Surrogate-model predictions

[estimated r²SCAN+rVV10] cubic ZnTe (100) covered by orthorhombic GeS (100): work of separation = 0.4 J/m²
[estimated r²SCAN+rVV10] hexagonal MoTe₂ (0001) covered by cubic Mg₃NF₃ (100): work of separation = 0.4 J/m²
[estimated r²SCAN+rVV10] α-Co₂Si (101) covered by orthorhombic YSi (111): work of separation = 3.4 J/m²
[estimated r²SCAN+rVV10] orthorhombic SrSnO₃ (001) covered by cubic BAs (110): work of separation = 2.2 J/m²
[estimated r²SCAN+rVV10] wurtzite CuI (101̄0) covered by hexagonal TaB₂ (101̄2) (remark: this method failed a lab check: work of separation): work of separation = 1.5 J/m²
[estimated r²SCAN+rVV10] cubic CdTe (111)A covered by tetragonal Ir₃Si (101) (remark: this method failed a lab check: work of separation): work of separation = 1.5 J/m²
[estimated r²SCAN+rVV10] hexagonal Sr (101̄0) covered by rhombohedral Ti₂O₃ (112̄0): work of separation = 1.4 J/m²
[estimated r²SCAN+rVV10] P63/mmc Co(0001) on P63/mmc BaAgSb(10-12) (remark: this method failed a lab check: work of separation): work of separation = 1.7 J/m²
[estimated r²SCAN+rVV10] orthorhombic Ca₂Ga₂O₅ (010) covered by trigonal SiO₂ (101̄0): work of separation = 2.8 J/m²
[estimated r²SCAN+rVV10] orthorhombic Y₃TaO₇ (100) covered by MgCu2-type HfMo₂ (110) (remark: this method failed a lab check: work of separation): work of separation = 2.7 J/m²
[estimated r²SCAN+rVV10] orthorhombic PtF₄ (100) covered by tetragonal Mo₅Si₃ (101) (remark: this method failed a lab check: work of separation): work of separation = 2.8 J/m²
[estimated r²SCAN+rVV10] Imma BaAg2(011) on I4/mmm Ba2ZnN2(110) (remark: this method failed a lab check: work of separation): work of separation = 0.7 J/m²
[estimated r²SCAN+rVV10] cubic PbTe (100) covered by orthorhombic BaPd (010) (remark: this method failed a lab check: work of separation): work of separation = 0.9 J/m²
[estimated r²SCAN+rVV10] tetragonal MgSiAs₂ (110) covered by orthorhombic YSi (001) (remark: this method failed a lab check: work of separation): work of separation = 1.5 J/m²
[estimated r²SCAN+rVV10] Pnma SrZnO2(001) on Fm-3m ThO2(111): work of separation = 1.5 J/m²
[estimated r²SCAN+rVV10] cubic ZrO₂ (110) covered by B2 SmRh (100) (remark: this method failed a lab check: work of separation): work of separation = 2.4 J/m²